compound & symmetry & case & theory & remark & result \\
\hline
orthorhombic PtGe2 (platinum digermanide) & Pnnm, #58 & - & ML-r2SCAN+rVV10 & - & predicted energy band gap 0.00 eV \\
monoclinic Ga3LaCaS7 & P2_1, #4 & V(La) & ML-HSE06 & further charges may be stable & (0/−) CTL above the VBM 0.86 eV \\